Surrogate-model predictions

2H-MoS2 in #194, defect pair of substitutional Sr on the Mo site and the Mo vacancy / ML-estimated DFT-HSE06 (remark: shallow levels aren't counted) / transition level above valence band (0/-1) 0.36 eV
ferroelectric orthorhombic HfO2, defect pair of substitutional Ti on the Hf site and the Ni interstitial / estimated DFT-HSE06 (remark: shallow levels aren't counted) / transition level above valence band (-1/-2) 5.07 eV
alpha-quartz SiO2 in P3221, Mg on Si's site next to interstitial O / surrogate DFT-HSE06 (remark: shallow levels aren't counted) / transition level above valence band (-1/-2) 4.4 eV
wurtzite ZnO in P63mc, Ag on Zn's site next to Se on O's site / ML-DFT-HSE06 (remark: shallow levels aren't counted) / transition level above valence band (0/-1) 1.47 eV
corundum (Al2O3), defect pair of substitutional Si on the Al site and the Cu interstitial / ML-predicted DFT-HSE06 (remark: shallow levels aren't counted) / transition level above valence band (+3/+2) 2.28 eV
β-Ga2O3 in #12, defect pair of substitutional Ge on the Ga site and the Cr interstitial / ML-estimated DFT-HSE06 (remark: shallow levels aren't counted) / transition level above valence band (+3/+2) 2.41 eV
rhombohedral perovskite LaAlO3, defect pair of substitutional Zr on the La site and the Cr interstitial / ML-predicted DFT-HSE06 (remark: shallow levels aren't counted) / transition level above valence band (+3/+2) 2.6 eV
baddeleyite (ZrO2), defect pair of substitutional Ca on the Zr site and substitutional Sn on the Zr site / ML-estimated DFT-HSE06 (remark: shallow levels aren't counted) / transition level above valence band (-2/-4) 4.53 eV
diamond cubic Si, defect pair of a substitutional As impurity and a substitutional Pd impurity / ML-estimated DFT-HSE06 (remark: shallow levels aren't counted) / transition level above valence band (+1/0) 0.55 eV
4H-SiC in #186, defect pair of interstitial C and the Ni interstitial / ML-estimated DFT-HSE06 (remark: shallow levels aren't counted) / transition level above valence band (-1/-2) 2.72 eV
HfZrO4 in Pc, Y on Hf's site next to interstitial O, an ordered alloy / ML-estimated DFT-HSE06 (remark: shallow levels aren't counted) / transition level above valence band (+2/+1) 0.57 eV
cubic Sc2O3, defect pair of substitutional In on the Sc site and substitutional Si on the Sc site / estimated DFT-HSE06 (remark: shallow levels aren't counted) / transition level above valence band (-1/-3) 5.45 eV